Estimates for ideal, clean interfaces

{"formula": "CrB4 (101) [Pnnm] grown on SrTiO3 (100) [Pm-3m]", "xc": "ML-estimated r2SCAN+rVV10", "remark": "this method failed a lab check: work of separation", "work of separation W_sep [J/m²]": 1.7}